Machine-learning estimates, not calculations

NaNO3 (0001) (R-3c)/BaAl2O4 (0001) (P6322) interface / ML-predicted r²SCAN+rVV10 / interfacial work of separation: 0.6 J/m²
LaH2 (110) (Fm-3m)/Al (110) (Fm-3m) interface / ML-predicted r²SCAN+rVV10 / interfacial work of separation: 1.4 J/m²
LaRu2 (111) (Fd-3m)/SrSi6N8 (010) (Imm2) interface / ML-predicted r²SCAN+rVV10 (remark: this method failed a lab check: work of separation) / interfacial work of separation: 2.2 J/m²
Au (111)/MgSiN2 (100) (β-NaFeO2 type) / ML-predicted r²SCAN+rVV10 (remark: this method failed its lab check) / interfacial work of separation: 1.4 J/m²